KPtPaS3 (Cmcm), (010) surface, from the bulk band edges by ML-r2SCAN+rVV10 → valence band maximum below the vacuum level 2.86 eV
Si (P43212), (101) surface, from the bulk band edges by ML-r²SCAN → valence band maximum below the vacuum level 5.33 eV
Ba8Hf6O19(O2) (C2), (110) surface, from the bulk band edges by ML-HSE → valence band maximum below the vacuum level 5.65 eV
(010) K3La6VTe3S10 surface (#62), from the bulk band edges by ML-HSE → valence band maximum below the vacuum level 4.36 eV
(001) SrLaIrH6Te surface (#10), from the bulk band edges by ML-HSE → valence band maximum below the vacuum level 4.44 eV
CaPb(BO3)2 (R-3), (10-14) surface, from the bulk band edges by ML-r²SCAN → valence band maximum below the vacuum level 7.22 eV
ZnMnPtO4 (Cmcm), (110) surface, from the bulk band edges by ML-r2SCAN+U → valence band maximum below the vacuum level 4.69 eV
Sb2F7 (P21/m), (010) surface, from the bulk band edges by ML-r2SCAN+rVV10 → valence band maximum below the vacuum level 8.45 eV
(010) C11H10Cl2LiIP2S2 surface (#2), from the bulk band edges by ML-HSE → valence band maximum below the vacuum level 6.02 eV
(013) Pm2Se3 surface (#62), from the bulk band edges by ML-HSE (remark: 4f levels left out) → valence band maximum below the vacuum level 5.38 eV
(011) Hf7AlZn10In8N25 surface (#2), from the bulk band edges by ML-HSE → valence band maximum below the vacuum level 5.34 eV
(10-11) zero-dimensional perovskite Cs4SnBr6 surface, from the bulk band edges by ML-r²SCAN → valence band maximum below the vacuum level 5.25 eV
CaBi2SnN4 (I-42m), (001) surface, from the bulk band edges by ML-r²SCAN → valence band maximum below the vacuum level 3.91 eV
(110) LiAlC surface (#216), from the bulk band edges by ML-r²SCAN → valence band maximum below the vacuum level 3.92 eV
(11-1) RbZrTiGa2SbO10 surface (#8), from the bulk band edges by ML-HSE → valence band maximum below the vacuum level 7.48 eV
(110) Sr2Mn3O3Se2 surface (#55), from the bulk band edges by ML-HSE → valence band maximum below the vacuum level 4.73 eV
(100) LaAuTe2 surface (#57), from the bulk band edges by ML-r2SCAN+rVV10 → valence band maximum below the vacuum level 5.10 eV
(100) LaO2 surface (#14), from the bulk band edges by ML-r²SCAN → valence band maximum below the vacuum level 5.38 eV
(001) Na2BiSbSe4 surface (#8), from the bulk band edges by ML-HSE → valence band maximum below the vacuum level 4.34 eV
(001) C16H17N3O4 surface (#2), from the bulk band edges by ML-HSE → valence band maximum below the vacuum level 5.75 eV
(001) KSmP2S7 surface (#14), from the bulk band edges by ML-r2SCAN+rVV10 (remark: 4f levels left out) → valence band maximum below the vacuum level 6.18 eV
(100) K3NaTiO4 surface (#14), from the bulk band edges by ML-r²SCAN → valence band maximum below the vacuum level 3.74 eV
Ca2HfSnN4 (P2/m), (111) surface, from the bulk band edges by ML-r²SCAN → valence band maximum below the vacuum level 3.75 eV
(010) Ba5Si8O21 surface (#9), from the bulk band edges by ML-r²SCAN → valence band maximum below the vacuum level 5.97 eV
Zn2TeSe (Cm), (010) surface, from the bulk band edges by ML-HSE → valence band maximum below the vacuum level 5.76 eV
(01-15) RbZrAsSe surface (#160), from the bulk band edges by ML-HSE → valence band maximum below the vacuum level 3.81 eV
(11-20) Na6Be3(BO3)4 surface (#161), from the bulk band edges by ML-HSE → valence band maximum below the vacuum level 5.40 eV
Sc2Tl6I3Br9 (C2), (001) surface, from the bulk band edges by ML-r2SCAN+rVV10 → valence band maximum below the vacuum level 6.20 eV
(30-1) bismuth sulfide surface (#12), from the bulk band edges by ML-r2SCAN+rVV10 → valence band maximum below the vacuum level 5.77 eV
Sr3Ge2O7 (Fmm2), (001) surface, from the bulk band edges by ML-r²SCAN → valence band maximum below the vacuum level 4.30 eV
(10-10) Nd2HfO5 surface (#174), from the bulk band edges by ML-HSE (remark: 4f levels left out) → valence band maximum below the vacuum level 6.20 eV
(100) Ca2HgO3 surface (#11), from the bulk band edges by ML-HSE → valence band maximum below the vacuum level 5.81 eV